Estimates for ideal, clean interfaces

[ML-estimated r²SCAN+rVV10] Nb(110) (Im-3m) grown on Ge2Sb2Te5(0001) (P-3m1) (remark: this method failed a lab check: work of separation): work of separation = 2.27 J/m^2
[ML-estimated r²SCAN+rVV10] ZrAl3(001) (I4/mmm) grown on Ta(111) (Im-3m): work of separation = 3.67 J/m^2
[ML-estimated r²SCAN+rVV10] AlP(110) (F-43m) grown on ZnV2O6(001) (C2/m): work of separation = 1.01 J/m^2
[ML-estimated r²SCAN+rVV10] CuTe(001) (Pmmn) grown on Mo2N(101) (I4_1/amd): work of separation = 2.08 J/m^2
[ML-estimated r²SCAN+rVV10] F-43m InAs(111)A on Pnma MgB4(100): work of separation = 0.77 J/m^2
[ML-estimated r²SCAN+rVV10] LaPO4(010)–Cu(111) interface (remark: this method failed a lab check: a work of adhesion's change between two substrates): work of separation = 0.58 J/m^2
[ML-estimated r²SCAN+rVV10] Ta4N5(100) (I4/m) grown on Rb2PtS2(011) (Immm) (remark: this method failed a lab check: work of separation): work of separation = 0.7 J/m^2
[ML-estimated r²SCAN+rVV10] LaInO3(010)–CuPd(110) interface (remark: this method failed a lab check: a work of adhesion's change between two substrates): work of separation = 1.95 J/m^2
[ML-estimated r²SCAN+rVV10] DyH2(110) (Fm-3m) grown on NiSi(111) (Pnma): work of separation = 2.59 J/m^2
[ML-estimated r²SCAN+rVV10] W(110) (Im-3m) grown on LaRhO3(001) (Pnma) (remark: this method failed a lab check: work of separation): work of separation = 4.3 J/m^2
[ML-estimated r²SCAN+rVV10] Ge(111) (Fd-3m) grown on Sr2PdO3(001) (Immm): work of separation = 1.02 J/m^2
[ML-estimated r²SCAN+rVV10] Immm Nb3B4(001) on Fm-3m TiC(100): work of separation = 3.5 J/m^2
[ML-estimated r²SCAN+rVV10] TiSi2(021) (Cmcm) grown on Ca2AsI(0001) (R-3m) (remark: this method failed a lab check: work of separation): work of separation = 0.26 J/m^2
[ML-estimated r²SCAN+rVV10] ScS(100) (Fm-3m) grown on ZrPtGe(101) (Pnma): work of separation = 1.76 J/m^2
[ML-estimated r²SCAN+rVV10] P63/mmc Zr2InN(0001) on Cmcm Zr3AlN(001): work of separation = 3.52 J/m^2
[ML-estimated r²SCAN+rVV10] P63/mmc Zr(10-10) on Pnma HfSi(110): work of separation = 3.39 J/m^2